Estimated by a model fitted to DFT

P42/mnm CrO2(101) on Pm-3m TbHg(100)
functional: ML-r²SCAN+rVV10
work of separation: 4.6 J/m²

Os(0001) on HfGeO4(112) (scheelite structure)
functional: ML-r²SCAN+rVV10
remark: this method failed a lab check: a work of adhesion's change between two substrates
work of separation: 2 J/m²

Zr2Si(101) covered by Pt(110)
functional: ML-r²SCAN+rVV10
work of separation: 5.7 J/m²

Ti5Al2C3(0001) covered by ThSe(100)
functional: ML-r²SCAN+rVV10
work of separation: 2.3 J/m²

Ar(111) covered by RuB2(100)
functional: ML-r²SCAN+rVV10
remark: this method failed a lab check: work of separation
work of separation: 0.2 J/m²

BaSnF6(11-20) covered by Rb2TeCl6(111)
functional: ML-r²SCAN+rVV10
work of separation: 0.3 J/m²

Fm-3m K2O(110) on P-4m2 Si3Ge(112) [diamond structure (110)]
functional: ML-r²SCAN+rVV10
work of separation: 1.7 J/m²

BaSe3(001) covered by HfSi(210)
functional: ML-r²SCAN+rVV10
remark: this method failed a lab check: work of separation
work of separation: 1.8 J/m²

CaGeN2(100) covered by tetragonal ZrO2(001)
functional: ML-r²SCAN+rVV10
work of separation: 1.9 J/m²

MoSi2(001) covered by ZrRu(100)
functional: ML-r²SCAN+rVV10
work of separation: 5.5 J/m²

V2O5(001) covered by Mo2GaC(10-12)
functional: ML-r²SCAN+rVV10
remark: this method failed a lab check: work of separation
work of separation: 1.7 J/m²

YCu5(10-10) covered by MnSb(10-11)
functional: ML-r²SCAN+rVV10
work of separation: 2.5 J/m²

AlN(11-20) covered by Sr2NI(10-14)
functional: ML-r²SCAN+rVV10
work of separation: 1 J/m²

Fm-3m Ni(110) on Pnma GeS(001)
functional: ML-r²SCAN+rVV10
remark: this method failed a lab check: work of separation
work of separation: 2.6 J/m²

Mg(0001) covered by TbAs(100)
functional: ML-r²SCAN+rVV10
work of separation: 1.1 J/m²

Cu2MgSiSe4(010) covered by bcc W(110)
functional: ML-r²SCAN+rVV10
remark: this method failed a lab check: work of separation
work of separation: 1.8 J/m²

ZrSi2(010) covered by Cu3Au(100)
functional: ML-r²SCAN+rVV10
work of separation: 4.3 J/m²

La(001)/X2 oxyorthosilicate-structured Y2SiO5(001) interface
functional: ML-r²SCAN+rVV10
remark: this method failed a lab check: a work of adhesion's change between two substrates
work of separation: 1.4 J/m²

Ca2Sn(001) covered by YRh2(100)
functional: ML-r²SCAN+rVV10
remark: this method failed a lab check: work of separation
work of separation: 2.1 J/m²

I4/mcm Ta5Ge3(110) on I4/mmm Li2CN2(101)
functional: ML-r²SCAN+rVV10
remark: this method failed a lab check: work of separation
work of separation: 1.6 J/m²

NdCd(110) covered by Zr(0001)
functional: ML-r²SCAN+rVV10
work of separation: 2.6 J/m²

ThIr5(0001) covered by Co2MnSi(111)
functional: ML-r²SCAN+rVV10
work of separation: 4.9 J/m²

P63/mmc Pm(0001) on P63/mmc Ho(0001)
functional: ML-r²SCAN+rVV10
work of separation: 2.3 J/m²

Im-3m Li(110) on I-4 Ti3Ge(101)
functional: ML-r²SCAN+rVV10
work of separation: 1.8 J/m²

LiBr(100) covered by Ir3Ge7(100)
functional: ML-r²SCAN+rVV10
remark: this method failed a lab check: work of separation
work of separation: 0.3 J/m²

W5Si3(100) covered by NiB(110)
functional: ML-r²SCAN+rVV10
work of separation: 3.4 J/m²

PtSe2(0001) covered by Nb3Te(111)
functional: ML-r²SCAN+rVV10
work of separation: 2.3 J/m²

I4/mcm CuAl2(101) on Im-3m V(110)
functional: ML-r²SCAN+rVV10
work of separation: 3.7 J/m²

I4/mcm W2B(001) on Cmcm Sr3Sn2O7(100)
functional: ML-r²SCAN+rVV10
remark: this method failed a lab check: work of separation
work of separation: 1.7 J/m²

TiO(20-1) covered by Yb(111)
functional: ML-r²SCAN+rVV10
work of separation: 1.4 J/m²

Ti2GaN(0001) covered by Mo2C(101)
functional: ML-r²SCAN+rVV10
work of separation: 4.9 J/m²

Mg(0001) on NaF(001) (rock salt structure)
functional: ML-r²SCAN+rVV10
remark: this method failed a lab check: a work of adhesion's change between two substrates
work of separation: 0.3 J/m²